ML estimates for materials that may not exist (not calculations).

Calculations on the amorphous Sc₀.₈Si₀.₂O₁.₆/4H-SiC interface with ML-r2SCAN with hybrid band edges (remark: a learned potential made the glass; this method failed a lab check) yield an electron barrier of 1.13 eV. Calculations on the amorphous Tm₀.₇Sr₀.₃O₁.₃₅/GaN interface with ML-r2SCAN with hybrid band edges (remark: a learned potential made the glass; this method failed a lab check; 4f levels left out) yield an electron barrier of 1.49 eV. Calculations on the amorphous Y₂O₃/GaAs interface with ML-r2SCAN with hybrid band edges (remark: a learned potential made the glass; this method failed a lab check) yield an electron barrier of 1.66 eV. Calculations on the amorphous TbPaO₄/GaSb interface with ML-r2SCAN with hybrid band edges (remark: a learned potential made the glass; this method failed a lab check; 4f levels left out) yield an electron barrier of 1.71 eV. With ML-r2SCAN with hybrid band edges, we obtain for the amorphous Tb₀.₇La₀.₃O₁.₅/4H-SiC interface (remark: a learned potential made the glass; this method failed a lab check; 4f levels left out) an electron barrier of -0.16 eV. With ML-r2SCAN with hybrid band edges, we obtain for the amorphous Ta₀.₆Si₀.₄O₂.₃/InGaAs₂ interface (remark: a learned potential made the glass; this method failed a lab check) an electron barrier of 2.37 eV. Calculations on the amorphous Zr₀.₈In₀.₂O₁.₃₈N₀.₃₅/GaN interface with ML-r2SCAN with hybrid band edges (remark: a learned potential made the glass; this method failed a lab check) yield an electron barrier of 0.43 eV. Calculations on amorphous Nb2O5 on Si with ML-r2SCAN with hybrid band edges (remark: a learned potential made the glass; this method failed a lab check) yield an electron barrier of 0.17 eV. With ML-r2SCAN with hybrid band edges, we obtain for amorphous Y0.8Mn0.2O1.6 on InAlAs2 (remark: a learned potential made the glass; this method failed a lab check) an electron barrier of 1.20 eV. With ML-r2SCAN with hybrid band edges, we obtain for the amorphous Be₀.₇Ta₀.₃O₁.₄₅/GaN interface (remark: a learned potential made the glass; this method failed a lab check) an electron barrier of 1.92 eV. With ML-r2SCAN with hybrid band edges, we obtain for the amorphous Nb₀.₉Hf₀.₁O₂.₄₅/GaP interface (remark: a learned potential made the glass; this method failed a lab check) an electron barrier of 0.13 eV. With ML-r2SCAN with hybrid band edges, we obtain for amorphous Ba0.6Si0.4O1.2P0.13 on monolayer MoSe2 (remark: a learned potential made the glass; this method failed a lab check) an electron barrier of 3.06 eV.